Machine-learning estimates, not calculations

| Compound | Method | Remark | Result |
|---|---|---|---|
| Pm-3m LaPb3(110) on Fm-3m Pt(111) | ML-predicted r²SCAN+rVV10 | - | work of interfacial separation 3.04 J m-2 |
| P2/c MgWO4(010) on I-42d CuGaSe2(101) | ML-predicted r²SCAN+rVV10 | - | work of interfacial separation 0.39 J m-2 |
| Ti₉Se₂ (010) (Pbam) grown on BN (0001) (P6₃/mmc) | ML-predicted r²SCAN+rVV10 | this method failed a lab check: work of separation | work of interfacial separation 0.3 J m-2 |
| TaB (111) (Cmcm) grown on LaRh₂ (100) (Fd3̄m) | ML-predicted r²SCAN+rVV10 | - | work of interfacial separation 3.84 J m-2 |
| Ag (110) (Fm3̄m) grown on LaRh (010) (Cmcm) | ML-predicted r²SCAN+rVV10 | - | work of interfacial separation 2.06 J m-2 |
| Fd-3m LuIr2(110) on Pnma Ca2Ge(011) | ML-predicted r²SCAN+rVV10 | this method failed a lab check: work of separation | work of interfacial separation 2.69 J m-2 |
| Fm-3m Pb(110) on I41md NbP(001) | ML-predicted r²SCAN+rVV10 | - | work of interfacial separation 2.54 J m-2 |
| Rh (001) bonded to Zr-terminated ZrB₂ (0001) (aluminium diboride type) | ML-predicted r²SCAN+rVV10 | this method has passed no lab check, and failed one on pairs that react | work of separation (WoS) 6.3 J m-2 |
| Cu₂GeTe₃ (010) (Imm2) grown on ZrOS (100) (P2₁3) | ML-predicted r²SCAN+rVV10 | this method failed a lab check: work of separation | work of interfacial separation 0.78 J m-2 |
| ZrSi₂ (010) (Cmcm) grown on As₂Te₃ (100) (C2/m) | ML-predicted r²SCAN+rVV10 | this method failed a lab check: work of separation | work of interfacial separation 2.19 J m-2 |
| P-62m Pd2Si(0001) on I4/mmm Ca4Sb2O(001) | ML-predicted r²SCAN+rVV10 | this method failed a lab check: work of separation | work of interfacial separation 1.43 J m-2 |
| Ni₃S₂ (213̄1) (R32) grown on NbB₂ (0001) (P6/mmm) | ML-predicted r²SCAN+rVV10 | - | work of interfacial separation 3.32 J m-2 |
| R-3m PtCoO2(0001) on C2/m NbTe2(20-1) | ML-predicted r²SCAN+rVV10 | - | work of interfacial separation 2.68 J m-2 |
| I4/mcm TiSb2(112) on Pm-3m AuZn(100) | ML-predicted r²SCAN+rVV10 | - | work of interfacial separation 1.7 J m-2 |
| ScNbO₄ (110) (P2/c) grown on HfO₂ (010) (Pbca) | ML-predicted r²SCAN+rVV10 | - | work of interfacial separation 1.86 J m-2 |
| Nb (111) (Im3̄m) grown on Ba₃SnO (100) (Pm3̄m) | ML-predicted r²SCAN+rVV10 | - | work of interfacial separation 2.03 J m-2 |
| YAg (111) (Pm3̄m) grown on Pb (100) (Fm3̄m) | ML-predicted r²SCAN+rVV10 | - | work of interfacial separation 1.78 J m-2 |
| BiGaO₃ (100) (Pcca) grown on BaS (100) (Fm3̄m) | ML-predicted r²SCAN+rVV10 | - | work of interfacial separation 0.84 J m-2 |
| Pt3Sn(111) on CeO2(110) (fluorite structure) | ML-predicted r²SCAN+rVV10 | this method failed a lab check: a work of adhesion's change between two substrates | work of separation (WoS) 1.11 J m-2 |
| NbP (001) (I4₁md) grown on Ag (100) (Fm3̄m) | ML-predicted r²SCAN+rVV10 | - | work of interfacial separation 2.92 J m-2 |
| Cr (110) bonded to Hf-terminated SrHfO₃ (101) (orthorhombic perovskite type) | ML-predicted r²SCAN+rVV10 | this method failed a lab check: a work of adhesion's change between two substrates | work of separation (WoS) 1.93 J m-2 |
| WB (001) (I4₁/amd) grown on Mg₂SiO₄ (100) (Pnma) | ML-predicted r²SCAN+rVV10 | this method failed a lab check: work of separation | work of interfacial separation 0.96 J m-2 |
| P6/mmm MgB2(10-11) on P4/mmm SrNb4O6(001) | ML-predicted r²SCAN+rVV10 | - | work of interfacial separation 1.17 J m-2 |
| R-3m RbErO2(10-14) on R-3m RbSmS2(10-14) | ML-predicted r²SCAN+rVV10 | - | work of interfacial separation 0.65 J m-2 |